Estimates, from a fitted model

For each compound: ML-estimated modulus of rigidity [GPa]; ML-estimated coefficient of thermal conductivity [W/mK]
Co2GaW is 87, 17.6
CMo3 is 139, 34.4
Cu0.95Ca0.05O is 45.5, 4.56
Cr0.9Ni0.1 is 100, 8.4
Ce3LiS7Si is 30.1, 1.12
HO5SeSm is 33.5, 1.63
Zr3GeC2 is 116, 27.0
Au2HfPd3 is 57, 22.9
B2GaRh2 is 93, 20.3
TiNbMo is 55, 28.3
Ag12As8BaFe2Sr3 is 26.4, 0.58
AlV6SiIr4 is 106, 6.4
Mg3Ge0.0995Sb0.8955Bi0.995Te0.01 [P-3m1] is 15.1, 1.21
Cl3I2K3Sr is 8.7, 0.95
Cl3F26Sb5Zn2 is 12.5, 1.27
cadmium peroxide is 41.3, 5.7